Approximate values from a learned model for possibly hypothetical materials

Bi2Sr6ON [Fm-3m] | ML-r2SCAN+rVV10 | universal anisotropy factor AU 0.072
Ag3SrBa2O6 [P4/mmm] | ML-r2SCAN | universal anisotropy factor AU 2.41
U9Si10Ni6C10 [P3] | ML-r2SCAN | universal anisotropy factor AU 0.084
Pd3Ga3In3ZrY2 [P6_3mc] | ML-r2SCAN | universal anisotropy factor AU 0.108
Pd3La2Mg2C5 [C2/m] | ML-r2SCAN | universal anisotropy factor AU 2.46
Ca2Zn4CoAl3 [P1] | ML-r2SCAN | universal anisotropy factor AU 0.94
Sr5Ge2Sb [I4/mcm] | ML-r2SCAN | universal anisotropy factor AU 0.205
Ir5AgGa2 [P3] | ML-r2SCAN | universal anisotropy factor AU 0.30
Co6HfGe2B2 [R-3] | ML-r2SCAN | universal anisotropy factor AU 0.280
Pt14Pd3Ga4MgCa6 [Cm] | ML-r2SCAN | universal anisotropy factor AU 0.34
Y4PdAg2Zr [R-3m] | ML-r2SCAN | universal anisotropy factor AU 0.152
CaMgAu6 [Pmm2] | ML-r2SCAN | universal anisotropy factor AU 0.60
CoSr2SbO6 [C2/m] | ML-r2SCAN | universal anisotropy factor AU 1.61
Pd8Si2As [C2/m] | ML-r2SCAN | universal anisotropy factor AU 1.66
HfZn [Pm-3m] | ML-r2SCAN | universal anisotropy factor AU 1.93
Ca5Y15Ni6Sb2Se10 [C2/m] | ML-r2SCAN+rVV10 | universal anisotropy factor AU 0.30